Estimates, from a fitted model

ML-estimated out-of-plane lattice constant [ångströms]
NdFe2As2 (P4/nmm) | 10.0
rhombohedral RbMgAsS4 (No. 148) | 10.6
hexagonal NaH3C3N3BrO3 (No. 194) | 10.2
tetragonal CsBe4As3 (No. 123) | 9.2
Nd2Cu9Sb7Se3 (P-6) | 6.1
hexagonal KTmO2 (No. 194) | 16.7
K3TeO2F5 (I41/a) | 11.9
tetragonal Ge2As (No. 129) | 9.1
trigonal Zn(CdAs)2 (No. 164) | 10.2
Cr0.95Pb0.05Br3 (R-3) | 21.1
rhombohedral Y5Al9 (No. 166) | 9.8
tetragonal Cu2VSiS4 (No. 121) | 10.2
hexagonal Ba2Be3Mg (No. 194) | 9.8
CuLa0.9Pb0.1IrO (P4/nmm) | 9.5
tetragonal NaAl0.98Ga0.02Ge (No. 129) | 7.9
Cr2ErP2 (I4/mmm) | 9.2
tetragonal Na3AsSeS3 (No. 114) | 7.0
Cu7Ag3 (P63/mmc) | 9.4
tetragonal SNiPO (No. 129) | 8.9
tetragonal Hf3Al1.2Si0.8 (No. 127) | 4.40
RbYO2 (P63/mmc) | 16.9
Y10Ir2.5Cd1.5 (P63/mmc) | 9.1
K8CeO6 (R-3) | 10.3
rhombohedral O2SSb2 (No. 166) | 12.6